ML estimates (not first-principles results).

ML-DFT-r2SCAN run on Ba2Y6Sc9Ga7(112) slab [I4/mmm] finished: work function = 2.99 eV
an ML model of a dielectric-dependent hybrid with spin–orbit coupling run on K0.5Ag0.5NbO3/CaZrO3, coherently strained to (001)-oriented KTaO3 (remark: this method failed a lab check) finished: hole barrier from the first layer into the second = 0.80 eV
ML-DFT-HSE06 run on Ca2Ta2CO9 [P1] finished: electronic permittivity = 3.65
ML-DFT-r2SCAN run on Pd8Cu2Ge [C2/m] finished: plasma frequency = 3.86 eV
ML-DFT-r2SCAN run on Sn [I41/amd], dilute Cr impurity finished: heat of solution from its element = 0.97 eV
ML-r2SCAN+rVV10 run on amorphous Al66Hf18La16 oxide (remark: a learned potential made the glass) finished: Young's modulus = 129 GPa
ML-DFT-r2SCAN run on In [I4/mmm], dilute Cr solute finished: heat of solution from its element = 0.83 eV
ML-DFT-r2SCAN run on VRhPt2(211) slab [P4/mmm] finished: surface energy = 2.30 J/m2
ML-DFT-HSE06 run on Sr5ZnSb4 [P3m1] finished: estimated band gap = 0.68 eV
ML-DFT-r2SCAN run on RbTlCo3S4 [Ibam] (remark: without LO-TO splitting) finished: top optical phonon = 354 cm-1
ML-r2SCAN+rVV10 with HSE06 band edges run on BP(111)B/GaSe(0001) [P63/mmc] heterojunction finished: valence offset (film less substrate) = -0.17 eV
ML-DFT-r2SCAN run on CsK(ClO4)2(10-14) slab [R-3m] finished: ionization energy = 7.60 eV
ML-r2SCAN+rVV10 with HSE06 band edges run on monolayer HfSe2 on Sn(101) (remark: this method failed a lab check) finished: electron barrier = 0.23 eV
ML-DFT-r2SCAN run on AcBr3(11-20) slab [R-3c] finished: ionization energy = 7.59 eV
ML-r2SCAN with HSE06's shift run on amorphous As17Ge39S10Te34 (remark: a learned potential made the glass; this method failed a lab check) finished: estimated Tauc gap = 0.52 eV
ML-r2SCAN+rVV10 run on Pr16YbZn7Rh32 [I-42m] (remark: 4f levels left out) finished: estimated band gap = 0.00 eV
ML-r2SCAN+rVV10 run on R-3m Sr2NI(0001) on Fd-3m LaRu2(111) (remark: this method failed a lab check) finished: work of separation = 0.76 J/m²
ML-DFT-r2SCAN run on Rb4MgU3O12 [Im-3m] finished: shear modulus = 58 GPa
ML-DFT-r2SCAN run on Li2EuGeS4 [I-42m], (114) surface finished: ionization energy = 3.61 eV
ML-DFT-HSE06 run on SiHg12Ge2O12(010) slab [P-1], from the bulk band edges finished: ionization energy = 6.21 eV
ML-DFT-HSE06 run on amorphous Si95Ta5 oxynitride with 31% N (remark: a learned potential made the glass) finished: estimated gap with tail states = 3.77 eV
ML-HSE06 with spin–orbit coupling run on AlGaAs (Al content 56.25%)/In0.5Al0.5As0.0625P0.9375, coherently strained to (001)-oriented InP (remark: this method failed a lab check) finished: electron barrier from the first layer into the second = -0.09 eV
ML-DFT-r2SCAN run on La7Pd2Ag2 [Imm2] finished: plasma frequency = 1.90 eV
ML-DFT-r2SCAN run on RuPS [P21] finished: shear modulus = 126 GPa